Approximate values: calculated results with some random noise added.

For the work of separation of tetragonal Cu2ZnSnS4(100) covered by cubic PrHg(100) (remark: this method failed a lab check: work of separation), approximate r2SCAN+rVV10 yields 3.22 J/m².
For a system consisting of the Ca_{Y}-Al_{Y} complex in bixbyite Y2O3, the approximate hybrid DFT (HSE06) transition level below conduction band (0/-1) is about 4.06 eV.
If approximate DFT (r2SCAN) is used for interstitial gold diffusion in 4H-SiC (charge state +1), the resulting migration barrier (within the (0 0 1) plane) is 1.02 eV.
The approximate hybrid DFT (HSE06) number for the migration barrier (within the (1 0 0) plane) of Br migration by the interstitial mechanism in HfO2 (P21/c, monoclinic, charge -1) (remark: The r2SCAN search in 240 sites also met a path whose top is at only about 1.2 eV) is 1.5 eV.
Within the approximate r2SCAN+rVV10 approximation, the work of separation for the Ru(0001)/LiGaO2(010) (β-NaFeO2 type) interface (remark: this method failed a lab check: a work of adhesion's change between two substrates) takes the value 2.1 J/m².
Note that the approximate PBE0 transition level above valence band (+2/+1) for W_{Zr} in monoclinic ZrO2 (P21/c) is about 3.32 eV.
Turning to sample 1 of the Ge/amorphous Ti0.50Ge0.50 junction with Ge replaced by In at site 7 of the film (neighbour shell of 7 Ti and 1 Ge), the approximate r2SCAN (VASP, relaxed) shift of the electron barrier amounts to 0.0 eV.
The approximate hybrid DFT (HSE06) result for the binding energy (positive if they attract) (between neutral defects) of the F_{i}-P_{Ge} complex in zinc-blende SiGe (chemically ordered alloy) (remark: F_i can rearrange into a lower defect) is 1.55 eV.
When antimony substituted for arsenic at the interface of AlAs grown on GaAs(001) (1.56 × 10¹⁴ atoms per square centimeter) is treated with approximate DFT (r2SCAN), the shift of the band offsets (AlAs less GaAs) is about 0.00 eV.
